Approximate values from a learned model for known or invented materials (not first-principles results).

Ba3(PO4)2 [R-3m], N on O's site
functional: an ML model of the study of a defect (r2SCAN, against HSE06's band edges)
remark: further charges may be stable
defect formation energy at mid-gap under the most favorable growth conditions: 1.24 eV